# Machine-learning estimates for possibly hypothetical materials (not first-principles results)

MnSi on β-Ga2O3(100)
functional: ML-r²SCAN with HSE06 band edges
remark: this method failed a lab check
n-type Schottky barrier: 0.24 eV

CaZr0.75Ti0.25O3/AgNb0.25Sb0.75O3 on LSAT(001)
functional: an ML model of a dielectric-dependent hybrid with spin–orbit coupling
remark: this method failed a lab check
valence band lineup (CaZr<sub>0.75</sub>Ti<sub>0.25</sub>O<sub>3</sub> measured from AgNb<sub>0.25</sub>Sb<sub>0.75</sub>O<sub>3</sub>): -0.78 eV

triclinic C<sub>3</sub>H<sub>8</sub>N<sub>10</sub>O (P-1)
functional: ML-r²SCAN+rVV10
m<sub>h</sub>: 10.1 m₀

triclinic LiCaLuMg<sub>3</sub>N<sub>4</sub> (P1)
functional: ML-DFT-r2SCAN
m<sub>h</sub>: 1.37 m₀

monoclinic Mo(SbO<sub>4</sub>)F (C2/c)
functional: ML-r²SCAN+U
conduction-band effective mass: 2.63 m₀

Ag4BiAsS6 (P21)
functional: ML-DFT-r2SCAN
shear modulus G: 12.1 GPa

gallium phosphide (110)–copper dialuminide interface
functional: ML-DFT-r2SCAN
specific interfacial energy: 0.87 J m-2

orthorhombic Y<sub>4</sub>NiPd<sub>3</sub> (Pmmm)
functional: ML-DFT-r2SCAN
incompressibility: 95 GPa